Surrogate-model predictions

| compound | symmetry | case | theory | remark | result |
|---|---|---|---|---|---|
| tetragonal zirconia | - | migration of the Zn_Zr–V_Zr pair, 6- charge state | ML-r²SCAN | - | migration barrier 2.45 eV |
| beta-Ga2O3 | C2/m | La on Ga's site next to Sn on Ga's site | ML-estimated HSE06 | - | association energy (energy cost of separating the pair) for Fermi level at the host's own trapped hole's level -0.24 eV |
| m-hafnium oxide | - | La_Hf-Nᵢ complex | ML-predicted HSE06 | shallow levels aren't counted | (0/−1) thermodynamic transition level above the valence band edge 2.84 eV |
| ceria (CeO₂) | - | Na_Ce-Oᵢ complex | ML-predicted HSE06 | - | association energy (energy cost of separating the pair) for Na_Ce⁻³ + Oᵢ⁰ → (Na_Ce–Oᵢ)⁻³ 0.56 eV |
| cubic diamond (carbon) | - | Be_C-Zn_C complex | surrogate HSE06 | - | association energy (energy cost of separating the pair) for Be_C⁻¹ + Zn_C⁻¹ → (Be_C–Zn_C)⁻² 2.5 eV |
| HfZrO4 | Pc | Be on Hf's site next to Na on Zr's site, an ordered alloy | ML-HSE06 | - | association energy (energy cost of separating the pair) for Be_Hf⁻² + Na_Zr⁻¹ → (Be_Hf–Na_Zr)⁻³ 0.92 eV |
| zinc-blende gallium arsenide | - | P_Ga-Ti_Ga complex | ML-HSE06 | - | association energy (energy cost of separating the pair) for P_Ga⁺² + Ti_Ga⁺¹ → (P_Ga–Ti_Ga)⁺³ -0.52 eV |
| wurtzite aluminum nitride | - | Be_Al-W_Al complex | estimated HSE06 | - | association energy (energy cost of separating the pair) for Be_Al⁻¹ + W_Al⁻¹ → (Be_Al–W_Al)⁻² -0.35 eV |